{"compound": "Mg9Zn3Cd4Se16", "space_group": "C2/c", "method": "ML-r2SCAN", "hole polaron effective mass [m0]": 1.54}
{"compound": "TlPbPSe4", "space_group": "Pna2_1", "method": "ML-r2SCAN+rVV10", "bandgap pressure coefficient αP [meV/GPa]": -160}